Estimates for ideal, clean interfaces

D0a Cu₃Al(021) with a hexagonal YSi₂(101̄1) overlayer
functional: estimated r2SCAN+rVV10
work of separation (WoS): 2.25 J m-2

cubic MgSe₂(100) with a cubic PmPo(100) overlayer
functional: estimated r2SCAN+rVV10
remark: this method failed a lab check: work of separation
work of separation (WoS): 1.06 J m-2

cubic Li₂AgSb(110) with a tetragonal CdGeAs₂(110) overlayer
functional: estimated r2SCAN+rVV10
work of separation (WoS): 0.91 J m-2

orthorhombic Rb₂S₅(001) with a cubic HfN(100) overlayer
functional: estimated r2SCAN+rVV10
remark: this method failed a lab check: work of separation
work of separation (WoS): 2.17 J m-2

hexagonal LiO(101̄0) with a hexagonal ZnO(101̄0) overlayer
functional: estimated r2SCAN+rVV10
work of separation (WoS): 0.86 J m-2

body-centered cubic Li(110) with a rhombohedral LiPb(112̄0) overlayer
functional: estimated r2SCAN+rVV10
work of separation (WoS): 1.3 J m-2

tetragonal Ir₃Si(110) with a tetragonal Pt₂Si(100) overlayer
functional: estimated r2SCAN+rVV10
work of separation (WoS): 4.17 J m-2

cubic Rb₂S(111) with a cubic ZrIr₃(100) overlayer
functional: estimated r2SCAN+rVV10
remark: this method failed a lab check: work of separation
work of separation (WoS): 0.56 J m-2